Estimated by a model fitted to DFT

compound; space group; system; functional; remark; result
2H-MoS2; P6_3/mmc, hexagonal; F-on-S substitution paired with a Sn-on-Mo substitution (FS–SnMo); ML-hybrid DFT (HSE06); shallow levels aren't counted; Ec − ε(0/-) 1.18 eV
quartz-type GeO2; -; Cl-on-O substitution paired with a Si-on-Ge substitution (ClO–SiGe); ML-estimated hybrid DFT (HSE06); shallow levels aren't counted; Ec − ε(+/0) 0.36 eV
AlN; -; P-on-N substitution paired with interstitial Co (P_N–Co_i); estimated hybrid DFT (HSE06); shallow levels aren't counted; Ec − ε(2+/+) 3.76 eV